Estimated by a model fitted to DFT

When Ge2ON2 (110)/BaCO3 (101) is calculated with surrogate r2SCAN+rVV10, the ideal work of separation (W_sep) is 1.21 J/m2.

When I-4 Cu2ZnSnS4(001) on P-4m2 InGaP2(001) [zincblende (100)] is calculated with surrogate r2SCAN+rVV10, the ideal work of separation (W_sep) is 1.91 J/m2.

We ran surrogate r2SCAN+rVV10 on Pt (110)/BaSe (100) (remark: this method failed a lab check: work of separation) and found that its ideal work of separation (W_sep) is 1.6 J/m2.

When PtCoO2 (01-12)/Cs (110) is calculated with surrogate r2SCAN+rVV10, the ideal work of separation (W_sep) is 1.07 J/m2.

We ran surrogate r2SCAN+rVV10 on the SnO (001) (litharge structure)/CoAl (110) interface (remark: this method failed a lab check: a work of adhesion's change between two substrates) and found that its separation work is 1.41 J/m2.

We ran surrogate r2SCAN+rVV10 on Y2C (10-14)/CuAu (101) and found that its ideal work of separation (W_sep) is 2.46 J/m2.

We ran surrogate r2SCAN+rVV10 on Mg3Sb2 (10-11)/Rh2S3 (100) and found that its ideal work of separation (W_sep) is 1.15 J/m2.

We ran surrogate r2SCAN+rVV10 on FeAl3Si2 (001)/Mg (10-11) and found that its ideal work of separation (W_sep) is 1.9 J/m2.

When fcc Co (100)/V6C5 (0001) is calculated with surrogate r2SCAN+rVV10, the ideal work of separation (W_sep) is 5.41 J/m2.

We ran surrogate r2SCAN+rVV10 on Fe3Al (100)/BaMg2Bi2 (0001) (remark: this method failed a lab check: work of separation) and found that its ideal work of separation (W_sep) is 1.5 J/m2.

When I4/mmm HfH2(101) on P4/nmm ZrS(001) is calculated with surrogate r2SCAN+rVV10, the ideal work of separation (W_sep) is 0.97 J/m2.

We ran surrogate r2SCAN+rVV10 on Cu (100)/SrNbO3 (010) and found that its ideal work of separation (W_sep) is 1.71 J/m2.